# Learned estimates of DFT results

Q: What does ML-DFT (r2SCAN) give for K2Zn3S4 (I4/mmm) (at 300 K)?
A: The isotopically pure κ_ph is 1.69 W/m·K.